Machine-learning estimates for real and hypothetical materials (not first-principles results).

SrZr5N7(001) surface (Cmcm, no. 63) by ML-r²SCAN → surface energy γ 1.46 J m-2
Y8GaSn2 (C2/m, no. 12), neutral Sn vacancy, Sn-rich by ML-r²SCAN → formation energy 3.37 eV
AgNbO3/SrTiO3 on NaNbO3(001) by an ML model of a dielectric-dependent hybrid+SOC (remark: this method failed a lab check) → conduction band step from AgNbO3 to SrTiO3 0.66 eV
Fe (R-3m, no. 166), dilute Si impurity by ML-r2SCAN+rVV10 → impurity solution energy relative to its pure element -0.93 eV
KMgF3 (Pm-3m, no. 221), O on the F site by ML-r2SCAN with HSE06 band edges (remark: further charges may be stable) → (0/-1) level relative to the valence band maximum 4.99 eV
non-crystalline Hf0.41Y0.36Al0.18Ti0.05O1.73 by ML-r2SCAN+rVV10 (remark: a learned potential made the glass) → dens. 6.76 g/cm3
non-crystalline Al0.71Si0.16Sc0.13O1.58 by ML-r²SCAN (remark: a learned potential made the glass) → energy of formation per atom -3.17 eV per atom
LiW2O6 (Cmmm) by ML-r²SCAN → formation energy -2.30 eV per atom
non-crystalline As6Se48Te46 by ML-r2SCAN+rVV10 (remark: a learned potential made the glass) → dens. 5.10 g/cm3
non-crystalline Se20Si29Te51 by ML-r2SCAN+D3 (remark: a learned potential made the glass) → energy of formation per atom -0.09 eV per atom
CsCdInS3 (Cmcm), (311) surface by ML-r²SCAN → surface energy γ 0.30 J m-2
CuAl2O4 (I-4, no. 82) by ML-r2SCAN+U → hole mass 9.3 m_e
non-crystalline Sn0.58In0.27Si0.15O1.865 by ML-r²SCAN (remark: a learned potential made the glass) → DC dielectric constant 13.4
Pd3B/SiGe(110) interface by ML-r²SCAN → interface energy per unit area -0.31 J m-2
CaGaP (I41md, no. 109) by ML-r²SCAN → predicted energy gap 0.00 eV
Zr3Te4 (P63/m, no. 176) by ML-r2SCAN+rVV10 → ωp 1.62 eV